Estimates for ideal, clean interfaces

When I4/mmm In(001) on a R-3m PdCoO2(0001) substrate is calculated with estimated r2SCAN+rVV10, the ideal work of separation (W_sep) is 3.6 J m⁻².
We ran estimated r2SCAN+rVV10 on P63/mmc Ru2B3(10-12) on an I41/amd ZrSiO4(110) substrate (remark: this method failed a lab check: work of separation) and found that its ideal work of separation (W_sep) is 1.2 J m⁻².
We ran estimated r2SCAN+rVV10 on I4/mcm Ta2Si(211) on Im-3m Mo(110) and found that its ideal work of separation (W_sep) is 5.5 J m⁻².
We ran estimated r2SCAN+rVV10 on Fm-3m ErAs(100) on F-43m GaAs(100) (remark: this method failed a lab check: work of separation) and found that its ideal work of separation (W_sep) is 1.2 J m⁻².
When R-3m RbHoS2(0001) on P-3m1 SnSe2(0001) is calculated with estimated r2SCAN+rVV10, the ideal work of separation (W_sep) is 0.3 J m⁻².
When P4132 Nb3Al2C(110) on a P21/m ZrTe3(001) substrate is calculated with estimated r2SCAN+rVV10, the ideal work of separation (W_sep) is 1.6 J m⁻².
When Fd-3m Ge(110) on a P-4m2 HgCdTe2(100) [zincblende (110)] substrate is calculated with estimated r2SCAN+rVV10, the ideal work of separation (W_sep) is 1 J m⁻².
When Pm-3m FeRh(110) on Pm-3m TbMg(110) is calculated with estimated r2SCAN+rVV10, the ideal work of separation (W_sep) is 2.9 J m⁻².
We ran estimated r2SCAN+rVV10 on the interface between K(110) and HfSi(210) (remark: this method has passed no lab check, and failed one on pairs that react) and found that its separation work is 0.9 J m⁻².
When P-3m1 CaZn2As2(0001) on Fm-3m K2PdCl6(111) is calculated with estimated r2SCAN+rVV10, the ideal work of separation (W_sep) is 0.9 J m⁻².
We ran estimated r2SCAN+rVV10 on Pm-3m TbMg(100) on an I4/mmm NbGa3(101) substrate and found that its ideal work of separation (W_sep) is 3 J m⁻².
When P63/mmc Tc(10-10) on Fm-3m LaMg3(100) is calculated with estimated r2SCAN+rVV10, the ideal work of separation (W_sep) is 2.9 J m⁻².
When R-3m PtCoO2(0001) on a Cmcm Fe3Al2Si4(010) substrate is calculated with estimated r2SCAN+rVV10, the ideal work of separation (W_sep) is 5.5 J m⁻².
We ran estimated r2SCAN+rVV10 on R-3m RbTmS2(10-11) on a P-3m1 CaI2(0001) substrate and found that its ideal work of separation (W_sep) is 0.2 J m⁻².
When Fm-3m Yb(100) on a Fm-3m Mg2Si(110) substrate is calculated with estimated r2SCAN+rVV10 (remark: this method failed a lab check: work of separation), the ideal work of separation (W_sep) is 1.6 J m⁻².
When Fd-3m SrPd2(100) on P4/mmm MnPt(001) is calculated with estimated r2SCAN+rVV10, the ideal work of separation (W_sep) is 3.1 J m⁻².
When Fm-3m Ni(100) on a P-6m2 InSe(0001) substrate is calculated with estimated r2SCAN+rVV10 (remark: this method failed a lab check: work of separation), the ideal work of separation (W_sep) is 1.3 J m⁻².
We ran estimated r2SCAN+rVV10 on P6/mmm ThNi2(10-10) on a Pm-3m PbTiO3(100) substrate (remark: this method failed a lab check: work of separation) and found that its ideal work of separation (W_sep) is 3.4 J m⁻².
When Fd-3m Si(110) on an I-42d MgGeP2(100) substrate is calculated with estimated r2SCAN+rVV10, the ideal work of separation (W_sep) is 1.7 J m⁻².
When the interface between In(101) and Sb2O3(100) is calculated with estimated r2SCAN+rVV10 (remark: this method failed a lab check: a work of adhesion's change between two substrates), the separation work is 0.2 J m⁻².
We ran estimated r2SCAN+rVV10 on Pm-3m HoTl(110) on P4/mmm CoPt(001) and found that its ideal work of separation (W_sep) is 3.8 J m⁻².
When I-42d CdSnAs2(110) on a Pnma LaLuO3(100) substrate is calculated with estimated r2SCAN+rVV10, the ideal work of separation (W_sep) is 1.2 J m⁻².
When Im-3m Cr(110) on a R-3m Sb(0001) substrate is calculated with estimated r2SCAN+rVV10, the ideal work of separation (W_sep) is 1.6 J m⁻².
When P-421c Pd4S(001) on P213 CoSi(100) is calculated with estimated r2SCAN+rVV10, the ideal work of separation (W_sep) is 3.7 J m⁻².
When P4/mbm YB4(001) on a P4/nmm LiOH(001) substrate is calculated with estimated r2SCAN+rVV10 (remark: this method failed a lab check: work of separation), the ideal work of separation (W_sep) is 2.4 J m⁻².
When Fm-3m Al(100) on Pm-3m BaSnO3(110) is calculated with estimated r2SCAN+rVV10 (remark: this method failed a lab check: work of separation), the ideal work of separation (W_sep) is 2.1 J m⁻².
We ran estimated r2SCAN+rVV10 on Fm-3m Cu(110) on a P212121 BaSiO3(001) substrate (remark: this method failed a lab check: work of separation) and found that its ideal work of separation (W_sep) is 0.8 J m⁻².
We ran estimated r2SCAN+rVV10 on Pm-3m SrTl(110) on a Fd-3m MgAl2O4(110) substrate (remark: this method failed a lab check: work of separation) and found that its ideal work of separation (W_sep) is 1.1 J m⁻².
We ran estimated r2SCAN+rVV10 on P-6m2 NbN(10-10) on a C2/m TaSb2(20-1) substrate and found that its ideal work of separation (W_sep) is 1.1 J m⁻².
When Fd-3m LaRh2(111) on a P3221 SiO2(01-11) substrate is calculated with estimated r2SCAN+rVV10 (remark: this method failed a lab check: work of separation), the ideal work of separation (W_sep) is 2.2 J m⁻².
We ran estimated r2SCAN+rVV10 on Pnma GeS(100) on a Fm-3m LiCl(100) substrate and found that its ideal work of separation (W_sep) is 0.3 J m⁻².
When P63/mmc Hf(0001) on a P-3m1 NiTe2(0001) substrate is calculated with estimated r2SCAN+rVV10, the ideal work of separation (W_sep) is 2.5 J m⁻².